According to ML-r2SCAN+rVV10 with HSE06 band edges, single-layer MoS2 on a Cu(100) electrode (remark: this method failed a lab check) has an electron barrier of 0.57 eV. According to ML-DFT-r2SCAN, Ca14La2Zn7CuGe16 (R-3m) has a plasma frequency of 1.89 eV. According to ML-r2SCAN+U on a learned potential's paths, Ba migration by the interstitial mechanism in BaTiO3 (P63/mmc) (charge: 2, path: the easiest) has a migration barrier of 0.68 eV. At the ML-DFT-r2SCAN level, the a-SiO2/a-HfO2 heterostructure with a ternary oxide interlayer of 50 cation% Nd and 50 cation% Lu at a cation sheet density of 10.9×10¹⁴ cm⁻² (remark: a learned potential made the glass; this method failed a lab check; the HfO2 is largely crystalline) shows a threshold shift of -0.416 V. According to ML-DFT-r2SCAN, Hf2Pb2O (P4/mmm) has a bulk modulus of 67 GPa. According to ML-DFT-r2SCAN, melt-quenched amorphous (Y2O3)0.562(TiO2)0.25(WO3)0.188 (remark: a learned potential made the glass) has a static dielectric constant of 19.8. According to ML-DFT-r2SCAN, the (001) surface of CsKCuPO4 (Amm2) has an ionization energy of 2.77 eV. According to ML-DFT-r2SCAN, (Yb,Nb)O_x-inserted amorphous SiO2/HfO2 (inserted cations: 75% Yb, 25% Nb) (remark: a learned potential made the glass; this method failed a lab check; the HfO2 is largely crystalline) has a threshold shift of -0.135 V. According to ML-DFT-r2SCAN, a MoZr/a-HfO2 gate stack (remark: a learned potential made the glass) has a unrelaxed work of separation of 3.27 J/m². At the ML-DFT-r2SCAN level, Sr2CuMn5 (Cmcm) shows an energy of formation of 0.13 eV/atom. At the ML-r2SCAN+rVV10 level, BaSrPrNbO6 (P2_1) shows a hole mass of 4.9 m_e. At the ML-DD-r2SCANH with spin-orbit coupling level, HgSb2 (Pna21) shows an estimated band gap of 0.68 eV.